Estimates, from a fitted model

ML-estimated bandgap [eV]
Sr₂Os₂O₇, 0.22
TbInMo₂O₉, 3.29
Cu₂Zn₀.₂Hg₀.₈SnS₄, 0.98
Sr₂P₂Se₇, 2.40
Rb0.35Li0.15GePb1.75S4, 2.07
Tl₂InGa₀.₉Al₀.₁Se₄, 1.61
YGaSeSO, 2.44
IrSe3Cl11, 2.22
Na₂Ir(BrO₃)₆, 2.32
KAg₃.₉H₀.₁O₃, 1.56
RbAsSe6, 1.79
SnS₁.₆Se₀.₄, 1.91
Tl1.5K0.5SnAs2Se6, 1.28
Rb2NaAlCl6, 6.98
Ba2Li5MoN3O15, 3.46
ZnHgBrO, 2.77
Sn₀.₁₅Ge₀.₈₅As, 0.77
C₆H₆Cl₁.₂Br₀.₈CuN₄, 2.61
RbSc(TeO3)2, 3.92
NaKZnSe₂, 2.82
BaSrFe₂F₈, 4.19
H₁₀PIC₃, 4.94
V0.4Ni0.6O2, 1.08
ScTaO4, 5.13